Machine-learning estimates, not calculations

Crystal & Method & Remark & Work of separation [J/m²] \\
\hline
TaN-terminated ε-Fe2N-structured Ta2N(11−21) with a Pb(111) overlayer & ML-r2SCAN+rVV10 & this method has passed no lab check, and failed one on pairs that react & 1.96 \\
P63/mmc Pt2Si3(0001) on Fm-3m ThO2(111) & ML-r2SCAN+rVV10 & this method failed a lab check: work of separation & 1.79 \\
Fd-3m LiGa(111)/P-3m1 MgCl2(0001) & ML-r2SCAN+rVV10 & this method failed a lab check: work of separation & 0.19 \\
Cmcm NiB(010)/P-6m2 TaN(11-20) & ML-r2SCAN+rVV10 & - & 3.52 \\
R3m NiS(11-20)/P4mm PbTiO3(100) & ML-r2SCAN+rVV10 & this method failed a lab check: work of separation & 0.61 \\
Cmcm Pd3Te2(010)/I41/amd YSi2(103) & ML-r2SCAN+rVV10 & - & 2.23 \\
P4/mmm NbRu(101)/Pmmn Ag3Sn(001) & ML-r2SCAN+rVV10 & - & 3.08 \\
Immm Na2PtO2(011)/I41/amd ZrSiO4(110) & ML-r2SCAN+rVV10 & - & 0.61 \\
Fm-3m ZrN(100) on P-3m1 Sc2C(10-10) & ML-r2SCAN+rVV10 & - & 2.79 \\
I4/mmm ZrH2(101)/Pm-3m ScAl3(110) & ML-r2SCAN+rVV10 & - & 2.07 \\
fluorite-structured CeO2(110) with a Cu3Au(111) overlayer & ML-r2SCAN+rVV10 & this method failed a lab check: a work of adhesion's change between two substrates & 1.18 \\
P42/mnm CoGa3(111)/P4/mmm FeNi(101) & ML-r2SCAN+rVV10 & - & 3.08 \\